Properties predicted by machine learning for known or invented materials (not calculations)

ML-r2SCAN+rVV10 predicts that BeCs₂Te₂ [Ibam, #72] has an average electron effective mass of 0.71 mₑ.
ML-r²SCAN gives Co₆ScSi₆ [P6/mmm, #191] an ω_p of 3.31 eV.
ML-r2SCAN with HSE06 band edges predicts that Va_Cd in CdCu₂S₄Sn [I4̄2m, #121] (at the defect's most favorable μ limit) (remark: further charges may be stable) has a formation energy with the Fermi level at midgap of 1.48 eV.
ML-HSE06 gives Ta₂O₃(OH)₄·5H₂O [C2, #5] an estimated energy band gap of 5.59 eV.